Within ML-HSEsol, Tl24Mg3SnCl32 [Pm-3m] is found to have a predicted Eg^SOC of 2.80 eV. intermetallic Ba₃Au₄Co₄ [Immm, No. 71] was studied in ML-DFT-r2SCAN, where its density of states at the Fermi energy equals 0.413 per eV per atom.